Estimates only: a machine-learned model predicted what each named method would give, and no value below is a calculation or measurement. Some random noise has been added.

For the interfacial work of separation for a film of Nb(110) on B-terminated Ta<sub>2</sub>B(001) (CuAl2 type) with 13.5 atoms/nm² of Mg at the interface (remark: this method has passed no lab check, and failed one on pairs that react), the ML-predicted r2SCAN+rVV10 value is 3.1 J m⁻².
For the Ag(111)/Hf-terminated HfB<sub>2</sub>(0001) (aluminium diboride type) boundary decorated with C at 0.89 monolayer coverage (remark: not checked against measurements), we find the ML-predicted r2SCAN work of separation (relaxed separated slabs minus the joined interface, per unit area, with the impurity on its preferred side) to be 0.9 J m⁻².
The entry for a film of Rh(111) on OsO<sub>2</sub>(101) (rutile type) with a sheet density of 2.0e14 Cl atoms per cm² at the interface (remark: this method has passed no lab check, and failed one on pairs that react) records the ML-predicted r2SCAN+rVV10 relaxed separation work (lower of the values for leaving the impurity on the film or on the substrate) as 1.3 J m⁻².
Note that the ML-predicted r2SCAN work of separation (relaxed, with the impurity staying on whichever surface gives the lower energy) for Sn(100) deposited over Zr at a dose of 5.3e14 cm^-2 on Co-terminated CoSi(111) (FeSi type) (remark: not checked against measurements) is 2.1 J m⁻².
